To the reader: each result here is what a machine-learned model estimates the named functional would give, not a calculation or measurement. Some random noise has been added.

Question: For the B_Si substitutional defect at the junction of Zr5Ge3 and SiGe(001) (remark: an idealized interface), what is the segregation energy (minimum dopant energy over interface sites minus its energy within the semiconductor) in surrogate r2SCAN? Answer: about -1.1 eV.
This section concerns an interface between amorphous Al0.5Ca0.5O0.91N0.23 and Si3Ge(001) containing Ga on the Si sublattice (remark: an idealized interface; a learned potential made the glass), whose segregation energy (best interface site versus semiconductor bulk, negative values favour pile-up) in surrogate r2SCAN is -0.12 eV.
The table lists the surrogate r2SCAN segregation energy (minimum dopant energy over interface sites minus its energy within the semiconductor) for an interface between ScNi5 and SiGe(110) containing the Al_i defect (remark: an idealized interface) as about -2.85 eV.
Method: surrogate r2SCAN; property: bulk-to-interface segregation energy; structure: S at an interstitial site at the Si(001) face beneath a layer of VH2 (remark: an idealized interface); value: about -2.7 eV.
The surrogate HSE06 value of the binding energy of the added interstitial for Si containing a single Ni interstitial attached to a vacancy whose nearest neighbours include two Se (remark: all defects neutral) is about 2.3 eV.
Evaluating the attachment energy (one extra neutral interstitial joining a neutral cluster, positive if bound) for a single B interstitial trapped by a cluster of four S substituted next to a vacancy in germanium with surrogate HSE06 gives about 3.7 eV.
The binding energy (separated minus paired, all defects neutral) that surrogate HSE06 assigns to a single Sc interstitial in the first coordination shell of H occupying one O site in bixbyite Sc2O3 is 1.0 eV.
Surrogate r2SCAN puts the interface segregation energy (referenced to the dopant inside the semiconductor, negative if the best interface site attracts it) for the Li interstitial at the Si(001) face beneath a layer of HfIr3 (remark: an idealized interface) at -1.1 eV.
The short answer is that the surrogate HSE06 pair stabilization energy (energy saved by combining two neutral defects into a neutral complex) for P on the Si sublattice directly beside Zr at an interstitial site in SiGe (F-43m) is 0.4 eV.
Method: surrogate HSE06; property: binding energy of the added interstitial; structure: Cr at an interstitial site bound to a vacancy with four Zn on neighbouring lattice sites in Si (remark: all defects neutral); value: about 2.2 eV.
Here the relaxed interfacial work of separation for Pd(111) on Hf-ended SrHfO3(101) (orthorhombic perovskite structure) with 3.0 atoms of Cl per square nanometre where the two meet (remark: this method failed a lab check: a work of adhesion's change between two substrates) is given by surrogate r2SCAN+rVV10 as about 0.61 J/m².
We consider Se on the Mo sublattice directly beside the F-on-Mo substitution in monolayer MoTe2, for which the surrogate HSE06 pair dissociation energy (energy needed to split the neutral pair into isolated neutral defects) is 1.38 eV.
